Estimates, from a fitted model

At room temperature the ML-estimated Debye temperature of YCd<sub>2</sub>Cu<sub>9</sub> is approximately 287 K. At room temperature the ML-estimated Debye temperature of BeAs2 is approximately 342 K. At room temperature the ML-estimated Debye temperature of Ti10Sn3As5 is approximately 348 K. At room temperature the ML-estimated Debye temperature of Ti<sub>0.95</sub>Sc<sub>0.05</sub> is approximately 375 K. At room temperature the ML-estimated Debye temperature of Sr<sub>2</sub>CuTe<sub>0.46</sub>Cr<sub>0.54</sub>O<sub>6</sub> is approximately 367 K. At room temperature the ML-estimated Debye temperature of Sc0.6Y0.4 is approximately 241 K. At room temperature the ML-estimated Debye temperature of Nd4Mn1.55Ir0.75Ag0.5Ge4 is approximately 282 K. At room temperature the ML-estimated Debye temperature of Hf5Pt3 is approximately 182 K. At room temperature the ML-estimated Debye temperature of Na<sub>5</sub>Ta<sub>2</sub>Ti<sub>2</sub>O<sub>7</sub> is approximately 570 K. At room temperature the ML-estimated Debye temperature of Rb<sub>3</sub>LuGe<sub>2</sub> is approximately 175 K.